Machine-learning estimates, not calculations

[ML-r²SCAN+rVV10] P6/mmm VB2(10-12) on P4/mbm RbAlF4(100) (remark: this method failed a lab check: work of separation): work of separation = 1.1 J/m²
[ML-r²SCAN+rVV10] P-6m2 WC(10-10) on Fm-3m LaP(100) (remark: this method failed a lab check: work of separation): work of separation = 1.8 J/m²
[ML-r²SCAN+rVV10] barium magnesium tungstate (110) (Fm-3m)/tin dioxide (100) (P4_2/mnm) interface: work of separation = 1.3 J/m²
[ML-r²SCAN+rVV10] Ca3VN3(100) (Cmcm)/Ca4Sb2O(001) (I4/mmm) interface: work of separation = 0.9 J/m²
[ML-r²SCAN+rVV10] Pb(001) on C-ended Ti3AlC(111) (antiperovskite structure) (remark: this method has passed no lab check, and failed one on pairs that react): work of separation = 1.7 J/m²
[ML-r²SCAN+rVV10] nickel germanide (011) (Pnma)/AlInN2(110) (Pmc2_1) [wurtzite (10-10)] interface (remark: this method failed a lab check: work of separation): work of separation = 2.3 J/m²
[ML-r²SCAN+rVV10] palladium monosilicide (101) (Pnma)/diplatinum silicide (101) (I4/mmm) interface: work of separation = 2.5 J/m²
[ML-r²SCAN+rVV10] tantalum nitride (10-11) (P-6m2)/TaNi2(110) (I4/mmm) interface: work of separation = 4.8 J/m²
[ML-r²SCAN+rVV10] niobium phosphide (103) (I4_1md)/silicon ditelluride (10-10) (P-3m1) interface: work of separation = 1.1 J/m²
[ML-r²SCAN+rVV10] R-3c Zr3O(0001) on Pm-3n V3Si(111): work of separation = 4.5 J/m²
[ML-r²SCAN+rVV10] FeNi3(110) (Pm-3m)/magnesium ditelluride (110) (Pa-3) interface (remark: this method failed a lab check: work of separation): work of separation = 2 J/m²
[ML-r²SCAN+rVV10] nickel ditelluride (0001) (P-3m1)/palladium(100) (Fm-3m) interface: work of separation = 2.4 J/m²
[ML-r²SCAN+rVV10] nickel(111) (Fm-3m)/nickel monoboride (010) (Cmcm) interface: work of separation = 3.9 J/m²
[ML-r²SCAN+rVV10] TiW(100) (Fd-3m) [bcc (100)]/dizirconium silicide (001) (I4/mcm) interface: work of separation = 4.4 J/m²
[ML-r²SCAN+rVV10] lanthanum monoselenide (100) (Fm-3m)/dihafnium silicide (101) (I4/mcm) interface: work of separation = 1.8 J/m²
[ML-r²SCAN+rVV10] iridium oxide (110) (P4_2/mnm)/LaRh(001) (Cmcm) interface: work of separation = 3.3 J/m²
[ML-r²SCAN+rVV10] I4/mcm Zr2Ni(101) on P63/mmc V2GaC(0001): work of separation = 4.1 J/m²
[ML-r²SCAN+rVV10] MgCu2(110) (Fd-3m)/lutetium titanate (110) (Fd-3m) interface (remark: this method failed a lab check: work of separation): work of separation = 1.2 J/m²
[ML-r²SCAN+rVV10] aluminum diboride (10-11) (P6/mmm)/xenon(110) (Fm-3m) interface (remark: this method failed a lab check: work of separation): work of separation = 0.2 J/m²
[ML-r²SCAN+rVV10] tantalum nitride (10-10) (P-6m2)/barium molybdate (001) (I4_1/a) interface (remark: this method failed a lab check: work of separation): work of separation = 1 J/m²
[ML-r²SCAN+rVV10] hafnium oxide (10-1) (P2_1/c)/copper indium sulfide (101) (I-42d) interface: work of separation = 1.2 J/m²
[ML-r²SCAN+rVV10] tungsten carbide (10-11) (P-6m2)/CoPt(101) (P4/mmm) interface: work of separation = 4.2 J/m²
[ML-r²SCAN+rVV10] I4/mmm Gd2BiO2(101) on Fm-3m Al(110): work of separation = 1.2 J/m²
[ML-r²SCAN+rVV10] Fe(110) on B-ended YB2(0001) (aluminium diboride structure) (remark: this method has passed no lab check, and failed one on pairs that react): work of separation = 5.7 J/m²
[ML-r²SCAN+rVV10] cadmium fluoride (110)–iridium(111) interface (remark: this method failed a lab check: a work of adhesion's change between two substrates): work of separation = 1.1 J/m²
[ML-r²SCAN+rVV10] trinickel diselenide (01-12) (R32)/zinc tin arsenide (110) (I-42d) interface (remark: this method failed a lab check: work of separation): work of separation = 1.3 J/m²
[ML-r²SCAN+rVV10] Ti2GaN(0001) (P6_3/mmc)/aluminum carbide (0001) (R-3m) interface (remark: this method failed a lab check: work of separation): work of separation = 2.5 J/m²
[ML-r²SCAN+rVV10] rhodium trifluoride (0001) (R-3c)/calcium bromide (110) (Pnnm) interface: work of separation = 1.8 J/m²
[ML-r²SCAN+rVV10] PrPt2(100) (Fd-3m)/Ba2OTe(001) (P4/nmm) interface (remark: this method failed a lab check: work of separation): work of separation = 1 J/m²
[ML-r²SCAN+rVV10] indium oxyfluoride (101) (Fddd)/yttrium fluoride (010) (Pnma) interface: work of separation = 1.3 J/m²
[ML-r²SCAN+rVV10] zirconium diboride (11-20) (P6/mmm)/NbPd3(001) (I4/mmm) interface: work of separation = 4.8 J/m²
[ML-r²SCAN+rVV10] V3B2(110) (P4/mbm)/barium titanate (210) (P4mm) interface (remark: this method failed a lab check: work of separation): work of separation = 2.7 J/m²